Machine-learning estimates, not calculations

{"compound": "theta-Al₂O₃", "system": "B substituting for Al complexed with an interstitial vanadium atom", "method": "surrogate HSE", "association energy ((B_{Al}–vanadiumᵢ) (q = +2) from B_{Al} (q = 0) + vanadiumᵢ (q = +2), positive = bound) [eV]": 0.81}
{"compound": "zircon, ZrSiO4", "system": "Si vacancy paired with C on the Si sublattice at nearest-neighbour distance", "method": "ML-HSE06", "remark": "shallow levels aren't counted", "location of ε(+1/0) above the valence band edge [eV]": 1.27}
{"compound": "tetragonal GeO2", "system": "H_i-H_i pair", "method": "ML-predicted HSE06", "remark": "shallow levels aren't counted", "+2/0 charge-state transition energy above the VBM [eV]": 3.52}
{"compound": "HfZrO4", "space_group": "Pc", "system": "nearest-neighbour pair of Sr on the Hf sublattice and the Cr interstitial, an ordered alloy", "method": "ML-estimated HSE06", "remark": "shallow levels aren't counted", "-1/-2 ionization level above the VBM [eV]": 4.1}
{"compound": "3C-SiC", "system": "+2 state of Sr atom at an interstitial site", "method": "ML-predicted r2SCAN", "migration barrier [eV]": 2.24}
{"compound": "diamond cubic Si", "space_group": "Fd-3m", "system": "Cl interstitial paired with interstitial Na", "method": "surrogate HSE06", "binding energy at E_F = mid-gap [eV]": -0.06}
{"compound": "wurtzite GaN", "space_group": "P63mc", "system": "one P atom in place of a host N atom paired with an extra K atom between lattice sites at nearest-neighbour distance", "method": "ML-predicted HSE06", "neutral-state association energy [eV]": 0.18}
{"compound": "monoclinic HfO2", "system": "substitutional Ti on the Hf site and Cr at an interstitial site on neighbouring sites", "method": "ML-HSE06", "binding energy (positive if they attract) (Ti_Hf(-1) + Cr_i(+1) → Ti_Hf–Cr_i(0)) [eV]": 0.9}
{"compound": "periclase (MgO)", "system": "nearest-neighbour configuration of Mn at a site normally held by Mg and a single H interstitial", "method": "estimated HSE06", "remark": "shallow levels aren't counted", "thermodynamic +1/0 level above the valence band [eV]": 4.53}
{"compound": "monoclinic ZrO2", "system": "0 state of the interstitial C atom", "method": "ML-predicted HSE06", "migration barrier [eV]": 2.15}
{"compound": "C", "space_group": "Fd-3m", "system": "F_C substitution paired with an extra, interstitial F atom", "method": "ML-HSE06", "remark": "shallow levels aren't counted", "transition level above valence band (0/-1) [eV]": 4.09}
{"compound": "SnO2", "system": "interstitial N atom in charge state +2, rutile", "method": "estimated r2SCAN", "migration barrier [eV]": 1.14}
{"compound": "α-quartz SiO2", "system": "Ga occupying one Si site adjacent to a single H interstitial", "method": "ML-estimated HSE06", "remark": "shallow levels aren't counted", "E(0/-2) − E_VBM [eV]": 6.44}
{"compound": "wurtzite ZnO", "system": "complex of substitutional Al on the Zn sublattice and Mo in place of one Zn atom", "method": "ML-estimated HSE06", "fixed-charge binding energy for Al_Zn(+1) + Mo_Zn(+1) + e⁻ → Al_Zn–Mo_Zn(+1) [eV]": -0.28}
{"compound": "CaF2", "space_group": "Fm-3m", "system": "interstitial N immediately neighbouring Si on the Ca sublattice", "method": "estimated HSE06", "charge-conserving binding energy for Si_Ca(+2) + N_i(+2) → Si_Ca–N_i(+4) [eV]": -0.34}
{"compound": "beta-Si3N4", "space_group": "P63/m", "system": "1NN complex of the Se-on-N substitution with the Fe interstitial", "method": "surrogate HSE06", "remark": "shallow levels aren't counted", "distance of the +3/+2 level below the conduction band [eV]": 5.73}
{"compound": "β-Ga2O3", "system": "V_O-F_i pair", "method": "surrogate HSE06", "remark": "shallow levels aren't counted", "position of the +1/-1 level above the VBM [eV]": 3.46}
{"compound": "antiferrodistortive SrTiO3", "system": "Si_Ti substitution paired with Zn on the Ti site", "method": "ML-estimated HSE06", "remark": "shallow levels aren't counted", "0/-2 ionization level above the VBM [eV]": 0.83}
{"compound": "molybdenite (molybdenum disulfide)", "space_group": "P63/mmc, hexagonal", "system": "vanadium at an interstitial site complexed with Cl incorporated on the S sublattice", "method": "ML-estimated HSE06 hybrid DFT", "complex binding energy for Cl_S⁰ + vanadium_i⁺ ⇌ (Cl_S–vanadium_i)⁺ (isolated defects minus complex) [eV]": 0.34}
{"compound": "zinc-blende InP", "system": "mobile interstitial Au, q = +1", "method": "ML-HSE06", "energy barrier for diffusion (excluding formation) [eV]": 0.66}
{"compound": "rhombohedral LaAlO3", "system": "vacancy on the O sublattice adjacent to a single Zn atom replacing La", "method": "ML-estimated HSE06", "binding energy of the complex formed via Zn_La(0) + v_O(+2) → Zn_La–v_O(+2) [eV]": 0.73}
{"compound": "zinc-blende GaSb", "space_group": "F-43m", "system": "Hf replacing a Ga atom paired with a Cr_i interstitial", "method": "ML-HSE06", "association energy for Hf_Ga(+1) + Cr_i(+1) → Hf_Ga–Cr_i(+2) [eV]": -0.02}
{"compound": "bulk 2H-WSe2", "system": "S_i(+2)", "method": "ML-estimated r2SCAN", "diffusion barrier [eV]": 1.17}
{"compound": "zinc-blende AlAs", "system": "W substituting for Al beside Ta in place of one Al atom", "method": "estimated HSE06", "remark": "shallow levels aren't counted", "E_C − ε(0/-1) [eV]": 0.22}
{"compound": "zinc-blende BAs", "system": "nearest-neighbor pair of interstitial Cu and Ca at a B site", "method": "ML-HSE06", "remark": "shallow levels aren't counted", "energy of the +1/0 transition above the valence band top [eV]": 0.18}
{"compound": "germanium", "system": "nearest-neighbour pair of a single N interstitial and substitutional B on the Ge site", "method": "ML-predicted HSE06", "binding energy (positive if they attract) (between neutral defects) [eV]": 1.34}
{"compound": "TiO2", "space_group": "I41/amd", "system": "Sb migration by the interstitial mechanism, anatase, charge +3", "method": "estimated HSE06", "rate-limiting migration barrier [eV]": 1.53}
{"compound": "CuAu-type InGaAs2", "system": "nitrogen replacing an arsenic atom next to a nickel atom at an interstitial site, an ordered alloy", "method": "ML-predicted HSE06", "pair binding energy (N_As(0) + Ni_i(0) → N_As–Ni_i(0)) [eV]": 0.29}
{"compound": "zinc-blende GaP", "system": "W atom occupying a Ga site beside Na substituting for Ga", "method": "surrogate HSE06", "remark": "shallow levels aren't counted", "E(0/-1) − E_VBM [eV]": 1.21}
{"compound": "rock-salt ZrN", "system": "B interstitial", "method": "ML-r2SCAN", "diffusion barrier [eV]": 1.5}
{"compound": "zinc-blende ZnTe", "system": "Si_Te-Ti_Zn pair", "method": "ML-estimated HSE06", "E_B (neutral) [eV]": 1.42}
{"compound": "rock-salt TaC", "system": "F_i", "method": "surrogate r2SCAN", "activation energy for migration [eV]": 1.23}